MgTe2O5 (Pbcn), C on O's site by ML-HSE06 (remark: further charges may be stable) → transition level above valence band (0/-1) 1.8 eV
BaAgScSe3 (P21/m), K atom occupying a Ba lattice site by ML-r²SCAN+rVV10 with HSE06 band edges (remark: further charges may be stable) → transition level above valence band (0/-1) 0.0 eV
Ba6ScNb6N3O30 (P4bm), F on O's site by ML-DD-RSH-CAM (remark: further charges may be stable) → transition level above valence band (0/-1) 4.7 eV
AgInP2Se6 (P-31c), N atom occupying a Se lattice site by ML-r²SCAN+rVV10 with HSE06 band edges (remark: further charges may be stable) → transition level above valence band (0/-1) 0.4 eV
GaAl3Sb4 (P-43m), Mg on Ga's site by ML-HSE06 (remark: further charges may be stable) → transition level above valence band (0/-1) 0.0 eV
AgCd2GaS4 (I-42m), Cl atom occupying a S lattice site by ML-HSE06 (remark: further charges may be stable) → transition level above valence band (0/-1) 2.3 eV
CuScO2 (P63/mmc), N on O's site by ML-HSE06 (remark: further charges may be stable) → transition level above valence band (0/-1) 0.7 eV
ordered Sr0.75Ca0.25O (Cmmm), Li atom occupying a Sr lattice site by ML-r²SCAN with HSE06 band edges (remark: further charges may be stable) → transition level above valence band (0/-1) 0.8 eV